# Neural-network predictions (not simulated directly)

ML-r2SCAN+rVV10 run on NiAl(110)/In6WO12(11-20) interface (remark: this method failed a lab check) finished: interfacial work of separation = 1.59 J/m2
ML-r2SCAN+rVV10 run on Cmce Bi2TeO6(010) on I-42m Cu2ZnSiTe4(110), fit 2 (remark: this method failed a lab check) finished: interfacial work of separation = 0.99 J/m2
ML-r2SCAN+rVV10 run on BaPdS2(110)/Ga4GeO8(20-1) interface (remark: this method failed a lab check) finished: interfacial work of separation = 0.45 J/m2
ML-r2SCAN+rVV10 run on RuO2(100)/WSe2(0001) interface (remark: this method failed a lab check) finished: interfacial work of separation = 0.37 J/m2